Calculated results with some random noise added

compound	symmetry	case	functional	remark	result
4H-SiC	-	Al_{Si}–F_{i} pair	approximate hybrid DFT (HSE06)	-	pair binding energy for Al_{Si}^- + F_{i}^- -> (Al_{Si}-F_{i})^2- (positive = bound) 0.31 eV
HfZrO4	Pc, no. 7	Ga_{Hf}–Si_{Hf} pair, chemically ordered alloy	approximate hybrid DFT (HSE06)	-	(0/-) thermodynamic transition level above the valence band edge 0.84 eV
MgO	Fm-3m	B on Mg's site next to F on O's site	approximate hybrid DFT (HSE06)	B_Mg–F_O can rearrange into a lower defect	pair binding energy for B_{Mg}^+ + F_{O}^+ -> (B_{Mg}-F_{O})^2+ (positive = bound) 0.2 eV
α-quartz SiO2	P3221, no. 154	N_{O}–Cu_{i} pair	approximate hybrid DFT (HSE06)	the host may rearrange around N_O–Cu_i(-2)	(0/2-) thermodynamic transition level below the conduction band edge 0.45 eV
Ge	-	Al_{Ge}–H_{i} pair	approximate hybrid DFT (HSE06)	-	pair binding energy for n-type limit, E_F = E_c (positive = bound) -0.03 eV
2H-MoS2	P63/mmc	vacancy of Mo next to a vacancy of Mo	approximate hybrid DFT (HSE06)	v_Mo–v_Mo(-1) can rearrange into a lower defect; v_Mo–v_Mo can rearrange into a lower defect; the host may rearrange around v_Mo–v_Mo(-1)	pair binding energy for V_{Mo}^- + V_{Mo}^0 -> (V_{Mo}-V_{Mo})^- (positive = bound) 2.86 eV
m-HfO2	-	N_{O}–Sn_{Hf} pair	approximate hybrid DFT (HSE06)	-	pair binding energy for N_{O}^- + Sn_{Hf}^0 -> (N_{O}-Sn_{Hf})^- (positive = bound) 0.06 eV
AlN	-	C_{N}–V_{N} pair	approximate hybrid DFT (HSE06)	-	(-/2-) thermodynamic transition level above the valence band edge 5.15 eV
BN	F-43m	C on B's site next to O on N's site	approximate hybrid DFT (HSE06)	-	pair binding energy for p-type limit, E_F = E_v (positive = bound) -2.09 eV
cubic In2O3	-	Mg_{In}–Si_{In} pair	approximate hybrid DFT (HSE06)	-	(+/0) thermodynamic transition level above the valence band edge 1.18 eV
ZnO	-	Sn_{Zn}–V_{Zn} pair	approximate hybrid DFT (HSE06)	-	pair binding energy for Sn_{Zn}^2+ + V_{Zn}^- -> (Sn_{Zn}-V_{Zn})^+ (positive = bound) 1.78 eV
corundum Al2O3	-	diffusion of the N_{O}-V_{O} complex, 1- charge state	approximate hybrid DFT (HSE06)	At the highest saddle the closed shell isn't the lowest electronic state	barrier to long-range migration in three dimensions 5.42 eV